Surrogate-model predictions

1. β-W(100) on top of Chevrel-phase Mo3Te4(10-11): ML-predicted r2SCAN+rVV10 work of separation 2.65 J/m²
2. hexagonal MgB2(10-11) on top of tetragonal Sn(110): ML-predicted r2SCAN+rVV10 work of separation 1.44 J/m²
3. hexagonal LaGa2(0001) on top of hexagonal Tb(10-11): ML-predicted r2SCAN+rVV10 work of separation 2.6 J/m²
4. cubic Fe(110) on top of 4H SiC(0001)A: ML-predicted r2SCAN+rVV10 (remark: this method failed a lab check: work of separation) work of separation 4.43 J/m²
5. orthorhombic SrSn(010) on top of tetragonal K2PdCl4(100): ML-predicted r2SCAN+rVV10 (remark: this method failed a lab check: work of separation) work of separation 0.86 J/m²
6. zinc-blende BeTe(100) on top of cubic Ar(100): ML-predicted r2SCAN+rVV10 work of separation 0.14 J/m²
7. fcc Au(110) on top of CsCl-type YbIn(100): ML-predicted r2SCAN+rVV10 work of separation 3.06 J/m²
8. Pnma GeS(100) on P63mc CdSe(0001)A: ML-predicted r2SCAN+rVV10 work of separation 0.32 J/m²
9. C2/c Cu6Sn5(001) on Pm-3m NiAl(111): ML-predicted r2SCAN+rVV10 work of separation 2.97 J/m²
10. orthorhombic CoB(210) on top of hexagonal Mg(0001): ML-predicted r2SCAN+rVV10 work of separation 2.59 J/m²
11. NiAl(110) deposited on CdF2(111): ML-predicted r2SCAN+rVV10 (remark: this method failed a lab check: a work of adhesion's change between two substrates) work of separation 0.99 J/m²
12. Cc Ga2S3(010) on R-3m LaCuO2(01-12): ML-predicted r2SCAN+rVV10 work of separation 0.67 J/m²
13. CuZn(110) deposited on SrMoO4(001): ML-predicted r2SCAN+rVV10 (remark: this method failed a lab check: a work of adhesion's change between two substrates) work of separation 0.47 J/m²
14. TiAl(101) deposited on ZrSiO4(100): ML-predicted r2SCAN+rVV10 (remark: this method failed a lab check: a work of adhesion's change between two substrates) work of separation 1.34 J/m²
15. antifluorite Na2O(110) on top of monoclinic La2Si2O7(011): ML-predicted r2SCAN+rVV10 work of separation 1.45 J/m²
16. ferroelectric orthorhombic HfO2(110) on top of monoclinic ScNbO4(110): ML-predicted r2SCAN+rVV10 work of separation 3.03 J/m²